{"formula": "ordered InSb0.125As0.875", "sg": "F-43m", "xc": "ML-r²SCAN", "electronic contribution to the dielectric constant from r2SCAN": 13.7}
{"formula": "amorphous Hf58Al32La10 oxide", "xc": "ML-r²SCAN with HSE06's shift", "remark": "a learned potential made the glass; this method failed a lab check", "predicted optical band gap Eg from the Tauc plot [eV]": 5.68}
{"formula": "Al3Si", "sg": "P6_3/mmc", "xc": "ML-PBEsol", "E_form [eV/atom]": 0.08}
{"formula": "amorphous B0.7Dy0.3O0.91P0.39 on GaN", "xc": "ML-r²SCAN with hybrid band edges", "remark": "a learned potential made the glass; this method failed a lab check; 4f levels left out", "conduction band discontinuity (B0.7Dy0.3O0.91P0.39 minus GaN) [eV]": 2.58}
{"formula": "TbBi2O4Cl", "sg": "P4/mmm", "case": "Se_{Cl} center, defect formation energy minimized over growth conditions", "xc": "ML-r²SCAN with HSE06 band edges", "remark": "further charges may be stable", "energy of defect formation with the Fermi level at the gap centre [eV]": 0.47}
{"formula": "Y0.6Hf0.4O1.7 on Ge", "xc": "ML-r²SCAN with hybrid band edges", "remark": "a learned potential made the glass; this method failed a lab check", "conduction band discontinuity (Y0.6Hf0.4O1.7 minus Ge) [eV]": 2.68}
{"formula": "CuAlSiO4", "sg": "R3c", "xc": "ML-r²SCAN+rVV10, averaged at 300 K", "average hole effective mass [m_0]": 14.8}
{"formula": "Th2Fe5Ge2B", "sg": "P6/mmm", "xc": "ML-PBEsol", "room-temperature resistivity [μΩ cm]": 85}
{"formula": "interface of SrSnO3 with SrZrO3 on a (001) LaYO3 substrate", "xc": "an ML model of a dielectric-dependent hybrid with spin–orbit coupling", "remark": "this method failed a lab check", "electron barrier from SrSnO3 into SrZrO3 [eV]": 2.16}
{"formula": "Y6C2OS3 (101)", "sg": "C2/m", "xc": "ML-r²SCAN", "work function Φ [eV]": 2.25}
{"formula": "Hf5Ti5S29", "sg": "Pm-3m", "xc": "ML-r²SCAN", "shear modulus of elasticity [GPa]": 23.4}
{"formula": "Ca2ZrN2", "sg": "P-3m1", "xc": "ML-r²SCAN+rVV10", "E_form [eV/atom]": -1.39}
{"formula": "LaPS4", "sg": "P-1", "case": "evaluated at temperature T = 300 K", "xc": "ML-r²SCAN+rVV10", "phonon thermal conductivity of the isotopically pure crystal [W/mK]": 1.62}
{"formula": "amorphous SnO2–ZnO–Ga2O3 (83.2 mol% SnO2, 11.6 mol% ZnO, 5.3 mol% Ga2O3)", "xc": "ML-r²SCAN+rVV10", "remark": "a learned potential made the glass", "elastic modulus [GPa]": 127}
{"formula": "Cu2GeS3", "sg": "Imm2", "case": "Cu migration by the vacancy mechanism, path: the easiest", "xc": "ML-r²SCAN on a learned potential's paths", "migration barrier [eV]": 0.81}
{"formula": "SrLaCoZn", "sg": "P4mm", "xc": "ML-r²SCAN", "free-carrier plasma frequency [eV]": 2.53}
{"formula": "Co3BeSi4", "sg": "C2/m", "xc": "ML-r²SCAN", "B0 [GPa]": 193}
{"formula": "Tb3Nd21Se2Cl40O14", "sg": "Cc", "xc": "ML-r²SCAN", "shear modulus of elasticity [GPa]": 25.5}
{"formula": "CdAl4Sb4Te (11-20)", "sg": "R3m", "xc": "ML-RPBE", "RPBE adsorption energy of CH3 [eV]": 0.90}
{"formula": "Rb2Pb(OH)6", "sg": "P-3m1", "xc": "ML-r²SCAN+rVV10", "shear modulus of elasticity [GPa]": 15.9}
{"formula": "monolayer WSi2N4 on Nb2CS2", "xc": "ML-r²SCAN+rVV10", "ideal work of separation (unrelaxed) [J m-2]": 0.34}
{"formula": "Ge2RuH6", "sg": "Fm-3m", "case": "evaluated at temperature T = 300 K", "xc": "ML-r²SCAN", "phonon thermal conductivity of the isotopically pure crystal [W/mK]": 3.7}
{"formula": "SiO2 (110) (P4_2/mnm) covered by Sr2Ru3O10 (100) (C2/m)", "xc": "ML-r²SCAN+rVV10", "remark": "this method failed a lab check", "separation work [J m-2]": 0.51}
{"formula": "Hf3MoN6", "sg": "Cm", "xc": "ML-HSE06, on the structure from r²SCAN", "HSE06 electronic dielectric constant": 8.3}